# Estimates from a network trained on simulations for known or invented materials

ML-r2SCAN+rVV10 predicts that P21/c TaON(100) on I-42m Cu2CdGeSe4(001) (remark: this method failed a lab check) has an ideal work of separation of 0.50 J/m^2.
ML-r2SCAN+rVV10 gives MgAg(110) [Pm-3m] on a SrCaSn(001) [Pnma] substrate (remark: this method failed a lab check) an ideal work of separation of 1.17 J/m^2.
ML-r2SCAN+rVV10 predicts that Fd-3m ZnAl2O4(110) on Pm-3m PbTiO3(110) (remark: this method failed a lab check) has an ideal work of separation of 2.95 J/m^2.
ML-r2SCAN+rVV10 predicts that P-31m Li2ZrF6(10-10) on Pm-3m BaSnO3(100) (remark: this method failed a lab check) has an ideal work of separation of 0.95 J/m^2.
ML-r2SCAN+rVV10 gives P63/mmc CuAlO2(11-20) on I4/mmm In(101) (remark: this method failed a lab check) an ideal work of separation of 0.89 J/m^2.
ML-r2SCAN+rVV10 gives PdCoO2(0001) [R-3m] on a Co2AlSi2(0001) [P-3m1] substrate (remark: this method failed a lab check) an ideal work of separation of 5.03 J/m^2.
ML-r2SCAN+rVV10 gives ZrRh3(100) [Pm-3m] on a Ta(111) [Im-3m] substrate (remark: this method failed a lab check) an ideal work of separation of 5.73 J/m^2.
ML-r2SCAN+rVV10 predicts that CoGa(110) [Pm-3m] on a Co(100) [Fm-3m] substrate (remark: this method failed a lab check) has an ideal work of separation of 3.97 J/m^2.
ML-r2SCAN+rVV10 gives Bi2GeTe4(0001) [R-3m] on an IrF3(0001) [R-3c] substrate (remark: this method failed a lab check) an ideal work of separation of 1.31 J/m^2.
ML-r2SCAN+rVV10 predicts that PtGe2(010) [Pnnm] on an Os(10-10) [P63/mmc] substrate (remark: this method failed a lab check) has an ideal work of separation of 3.63 J/m^2.
ML-r2SCAN+rVV10 predicts that Nb5Se4(110) [I4/m] on a ZnF2(100) [P42/mnm] substrate (remark: this method failed a lab check) has an ideal work of separation of 0.69 J/m^2.
ML-r2SCAN+rVV10 gives CoO(100) [Fm-3m] on a Ba3In2O6(001) [I4/mmm] substrate (remark: this method failed a lab check) an ideal work of separation of 1.23 J/m^2.
ML-r2SCAN+rVV10 predicts that Ti(10-10) [P63/mmc] on a Bi2Te3(0001) [R-3m] substrate (remark: this method failed a lab check) has an ideal work of separation of 2.44 J/m^2.
ML-r2SCAN+rVV10 gives InGaP2(100) [P-4m2] [zincblende (110)] on a PbBr2(001) [Pnma] substrate (remark: this method failed a lab check) an ideal work of separation of 0.47 J/m^2.
ML-r2SCAN+rVV10 predicts that PtCoO2(0001) [R-3m] on a Cu2SiSe3(010) [Cc] substrate (remark: this method failed a lab check) has an ideal work of separation of 3.48 J/m^2.
ML-r2SCAN+rVV10 predicts that NaMgAs(001) [P4/nmm] on a CsBr(110) [Pm-3m] substrate, fit 2 (remark: this method failed a lab check) has an ideal work of separation of 0.32 J/m^2.
ML-r2SCAN+rVV10 predicts that Pt(111) [Fm-3m] on a CrO2(110) [P42/mnm] substrate, fit 4 (remark: this method failed a lab check) has an ideal work of separation of 1.76 J/m^2.
ML-r2SCAN+rVV10 gives Te(10-10) [P3121] on a Ge2As2Te5(0001) [P-3m1] substrate (remark: this method failed a lab check) an ideal work of separation of 0.31 J/m^2.
ML-r2SCAN+rVV10 predicts that Bi2Te2Se(0001) [R-3m] on a Ga2O3(0001) [R-3c] substrate (remark: this method failed a lab check) has an ideal work of separation of 0.39 J/m^2.
ML-r2SCAN+rVV10 gives SrCl2(110) [Fm-3m] on a CuGaSe2(110) [I-42d] substrate (remark: this method failed a lab check) an ideal work of separation of 0.44 J/m^2.
ML-r2SCAN+rVV10 gives I4/mmm In(101) on I-42d CuBSe2(110) (remark: this method failed a lab check) an ideal work of separation of 0.48 J/m^2.
ML-r2SCAN+rVV10 predicts that LaP(100) [Fm-3m] on a Bi4Si3O12(110) [I-43d] substrate (remark: this method failed a lab check) has an ideal work of separation of 0.95 J/m^2.
ML-r2SCAN+rVV10 gives ScSi(010) [Cmcm] on a Cu2HgSiSe4(110) [Pmn21] substrate (remark: this method failed a lab check) an ideal work of separation of 1.30 J/m^2.
ML-r2SCAN+rVV10 predicts that Ba3SiO5(112) [I4/mcm] on a TiSi(001) [Pnma] substrate (remark: this method failed a lab check) has an ideal work of separation of 1.15 J/m^2.